Output of a DFT surrogate for materials that may not exist (not simulated directly).

formula; symmetry; system; method; remark; result
non-crystalline Hf₀.₄₈Al₀.₄Si₀.₁₂Ox; -; -; ML-r2SCAN; a learned potential made the glass; formation energy per atom (ΔEf) -3.11 eV per atom
PtZn on top of InGaAs₂ (001); -; -; ML-r2SCAN; -; interfacial energy γ 0.89 J/m²
In₀.₄₃₇₅Al₀.₁₂₅Ga₀.₄₃₇₅P/AlPSb (Sb content 37.5%) interface, (001) orientation, at the in-plane lattice constant of GaAs; -; -; ML-HSE06 + SOC; this method failed a lab check; valence band offset ΔEv (positive if lower in AlP₀.₆₂₅Sb₀.₃₇₅) -0.52 eV
Ni(001) on HfC(001) (rock salt structure); -; -; ML-r²SCAN+rVV10; this method failed a lab check; interface separation energy 3.36 J/m²
monolayer PbI2 on TiS2; -; -; ML-r²SCAN+rVV10; -; Wad (unrelaxed) 0.20 J/m²
orthorhombic ordered InSb₀.₂₅P₀.₇₅; Amm2; Se_P; ML-DD-RSH-CAM; further charges may be stable; donor level (+/0) above Ev 0.63 eV
a-ZrO₂/crystalline Ti₃Ir interface; -; -; ML-r2SCAN; "a learned potential made the glass; this method failed a lab check"; metal gate effective work function 3.65 eV
PdAg4Au7; P-1; -; ML-r2SCAN; -; compression modulus 137 GPa
rhombohedral Hf₁₅Y₁₂N₂₈; R3̄; (0001) facet; ML-r2SCAN; -; γ_surf 1.20 J/m²
Hf16Zr7Nb8PtO8; Pc; -; ML-r2SCAN; -; modulus of elasticity in shear 82 GPa
trigonal Ru₂Co₄O₉; P3̄c1; -; ML-r²SCAN+U and HSE06; -; static dielectric constant κ 15.2
orthorhombic NbTa₃Si₂O₁₀; Pnma; -; ML-r2SCAN; without LO-TO splitting; ω_max(Γ) 949 cm^-1
tetragonal VNbSrKO₆; I4₁22; -; ML-r2SCAN; -; modulus of elasticity in shear 107 GPa
orthorhombic Rh₃Al₄NbY₅; Amm2; (122) facet; ML-r2SCAN; -; E_vac − EF 3.55 eV
orthorhombic WZnO₃F₂; Cmcm; O_F, optimal growth conditions for forming the defect; ML-r²SCAN with HSE06 band edges; further charges may be stable; formation energy with the Fermi level at midgap 1.27 eV
amorphous La37Ba28Ta18Ti17 oxide; -; -; ML-r2SCAN; a learned potential made the glass; static relative permittivity εr 18.8
tetragonal Mo₁₂Sn₄Ti₃Hf₃Li₁₅; P4/mmm; -; ML-r2SCAN; -; estimated band-gap energy 0.00 eV
orthorhombic K₂CuZr₂O₆; Fdd2; -; ML-r2SCAN; without LO-TO splitting; ω_max(Γ) 701 cm^-1
orthorhombic SiSn₂TeF₁₂; P222₁; (110) facet, from the bulk band edges; ML-r2SCAN; -; E_vac − E_VBM 8.00 eV
Tl3BSe3; P21/m; Tl on Se's site, in the growth that favours it most; ML-r²SCAN+rVV10 with HSE06 band edges; further charges may be stable; formation energy with the Fermi level at midgap 2.27 eV
VSb₂ on top of AlGaSb₂ (001); -; -; ML-r²SCAN with HSE06 band edges; this method failed a lab check; Schottky barrier height for electrons 0.60 eV
YGa₆ on top of diamond (111); -; -; ML-r2SCAN; -; interfacial energy γ 2.83 J/m²
Ge/Si0.25Mg0.75 on Ge(001); -; -; ML-HSE06 + SOC; this method failed a lab check; conduction band offset ΔEc (positive if lower in Ge) -0.04 eV
orthorhombic C₆H₄VNO₂; Fdd2; -; ML-r²SCAN+rVV10; -; CBM effective mass 7.1 m₀
orthorhombic TiCa₂O₄; Cmce; -; ML-r²SCAN+U; -; mh* 2.47 m₀
hexagonal Sc₃Ge; P6₃/mmc; Ge–Sc antisite pair, charge: 0; ML-r2SCAN; -; energy required to interchange two atoms on nearby lattice sites 2.78 eV
Ti₃Al (0001) [P6₃/mmc]/B₆O (101̄1) [R3̄m] interface; -; -; ML-r²SCAN+rVV10 with HSE06 band edges; this method failed a lab check; Schottky barrier height for electrons 0.81 eV
Ag (001) on MgF₂ (101); -; -; ML-r²SCAN+rVV10; this method failed a lab check; interface separation energy 0.46 J/m²
InGaSb (In content 12.5%)/GaAsSb (Sb content 68.75%) interface, (001) orientation, at the in-plane lattice constant of InP; -; -; ML-HSE06 + SOC; this method failed a lab check; valence band offset ΔEv (positive if lower in GaAs₀.₃₁₂₅Sb₀.₆₈₇₅) 0.32 eV
a-Ni₀.₅₆Ti₀.₄₄; -; -; ML-r2SCAN; a learned potential made the glass; density 6.83 g/cm^3
Al₀.₆₂₅Ga₀.₃₇₅P₀.₃₇₅Sb₀.₆₂₅/In₀.₁₈₇₅Al₀.₀₆₂₅Ga₀.₇₅As interface, (001) orientation, at the in-plane lattice constant of In₀.₅Ga₀.₅As; -; -; ML-HSE06 + SOC; this method failed a lab check; conduction band offset ΔEc (positive if lower in Al₀.₆₂₅Ga₀.₃₇₅P₀.₃₇₅Sb₀.₆₂₅) -0.68 eV
CsCl (110) [Pm3̄m]/K₃As (0001) [P6₃/mmc]; -; -; ML-r²SCAN+rVV10; this method failed a lab check; work of separation per unit area 0.29 J/m²